Estimates, from a fitted model

# ML-estimated thermal conductivity [W/mK]; ML-estimated enthalpy of formation [eV/atom]; ML-estimated bulk modulus K [GPa]
Hg₀.₆Mn₀.₄Te 0.73 -0.33 34.8
In₀.₃Cu₀.₆₈Ag₀.₃Bi₀.₇Te₂ 0.53 -0.24 37.5
Ag₂Sb₄Se₃S₄ 0.495 -0.25 27.5
Ba₃GdLuS₆ 0.96 -2.37 58
ScI3 1.24 -1.40 13.9
orthorhombic Ca₃P₃BrO₁₀ [Pnma] 1.98 -3.02 77
Cs₃GaFeAs₃ 0.96 -0.55 21.3
Ho₅Ir₂P 2.65 -0.96 94
Cs2ZrTe3 0.67 -1.23 14.8
Zr0.86Ti0.14CoSb 11.3 -0.76 133
TlAs 3.90 0.00 49.3
cubic AlP₀.₀₈Sb₀.₉₂ [F4̄3m] 17.5 -0.29 60
Ni₅PB₂ 19.9 -0.40 213
cubic K₂TiBr₆ [Fm3̄m] 0.61 -1.69 14.8
EuY3Cd2P5 1.88 -1.23 71
RbLaTi2O6 2.10 -3.33 122
Mg₁.₃Tm₀.₀₀₁Mo₀.₆₉₉O₄ 3.97 -2.39 63
Ba₄GdB₃O₁₀ 1.52 -3.20 82
NiOTa 10.5 -1.35 247
Hg₂SiS₄ 0.72 -0.50 42.2
Ta₀.₉₁Ti₀.₀₉B₂ 63 -0.71 321
Ni3NbS3.9Se0.1 4.53 -0.73 65
RbPr(WO₄)₂ 2.36 -2.68 95
Ru₀.₉₅Ta₀.₀₅O₂ 21.4 -1.17 275
CuNiS₂ 7.4 -0.40 90
Ca₁.₀₀₄Mg₀.₉₈₂Fe₀.₀₀₂₂Ru₀.₀₀₈₈Mn₀.₀₀₃C₂O₆ 5.8 -2.38 98
Hg₀.₄₂Cd₀.₅₈Te 1.05 -0.36 40.0
Fe₁₃Ir₃ 29.1 -0.05 173
Ga0.06Al0.94As 28.1 -0.58 74
K₂PdBr₂.₉₇Cl₁.₀₃ 1.00 -1.46 13.5
Ca₂MnAl₀.₃₇Ga₀.₆₃O₅ 3.68 -2.81 136
Mn₀.₃₈Yb₁.₆₂Ge₂O₇ 3.58 -2.70 142